Estimates only: a machine-learned model predicted what each named method would give, and no value below is a calculation or measurement. Some random noise has been added.

The ML-predicted HSE06 value of the complex binding energy for neutral pair from neutral constituents (energy released on pairing) for the Pt_{Sn}-S_{O} associate in rutile SnO2 is 1.0 eV.
If you need the E_b (energy cost of separating the pair) for neutral pair from neutral constituents for the aluminum interstitial paired with the niobium interstitial (Alᵢ–Nbᵢ) in antiferrodistortive TiSrO₃, ML-predicted HSE06 gives about 1.19 eV.
Modelling As on O's site next to Ca on Sr's site in tetragonal SrTiO3 (I4/mcm) with ML-predicted HSE06, one finds that the binding energy (positive if they attract) (between neutral defects) is about 0.5 eV.
In ML-predicted HSE06, the pairwise binding energy associated with a pair of adjacent defects in monolayer MoTe2 comprising one Mn atom adsorbed on the sheet and F on the Mo sublattice (remark: all defects neutral) is 2.6 eV.
The ML-predicted HSE06 prediction for the association energy for neutral pair from neutral constituents (> 0 is attractive) of As on La's site next to interstitial Sc in hexagonal La2O3 (P-3m1) is about 2.7 eV.
Note that the ML-predicted HSE06 association energy (neutral defects, positive if bound) for a Hf interstitial defect neighboring N on the O site (Hfᵢ–N_O) in bixbyite In₂O₃ is 3.2 eV.
Result for the Ba(Ge)-B(i) complex in rutile GeO2 (P42/mnm, no. 136), ML-predicted HSE06 level, binding energy (> 0 is attractive) for neutral pair from neutral constituents: 5.7 eV.
If ML-predicted HSE06 is used for the Fe_Al–Ba_Al center in aluminum nitride, the resulting binding energy of the complex (neutral pair from neutral constituents, positive means attraction) is 1.47 eV.
Going by ML-predicted HSE06, the binding energy of the complex for neutral defects (positive means attraction) for the Pt-Na pair (Pt_{i}–Na_{Zn}) in cubic zinc sulphide should be 3.0 eV.
Within ML-predicted HSE06, the binding energy (positive if they attract) (between neutral defects) for a vacancy of Zn next to interstitial H in zinc-blende ZnS (F-43m) comes to 4.5 eV.
